Estimates, from a fitted model

ML-estimated thermal conductivity κ [W/(m K)]
Au₅Al₆O₁₅F₃ | 5.8
Mo₂CrSe₄ | 1.9
Bi₂Rb₃I₆Cl₃ | 0.24
Cs₃Bi₂H₃I₆ | 0.38
LiScF4 | 5.3
Nd0.06Ce2.94Co0.1Ga1.6Se7 | 1.0
NiAs₃ | 16
Al₅Nd₃O₁₂ | 8